Estimated by a model fitted to DFT

3C-carborundum (space group F-43m, no. 216), chromium interstitial paired with a nitrogen-on-carbon substitution by ML-estimated HSE -> binding energy Eb for (N_C–Cr_i)^• formed from N_C^• + Cr_i^× (energy released on pairing) 0.46 eV
zircon-type ZrSiO4, titanium-on-silicon substitution paired with an arsenic-on-oxygen substitution by surrogate HSE -> binding energy Eb for (As_O–Ti_Si)′′′ formed from As_O′ + Ti_Si′′ (energy released on pairing) -0.19 eV
anatase titanium(IV) oxide, Ga_i diffusion, +1 charge state by estimated r²SCAN -> migration barrier 1.01 eV
CuAu-I ordered InGaAs2 (space group P-4m2), B on In's site next to S on As's site, an ordered alloy by surrogate HSE -> binding energy Eb for (B_In–S_As)^• formed from B_In^× + S_As^• (energy released on pairing) -0.21 eV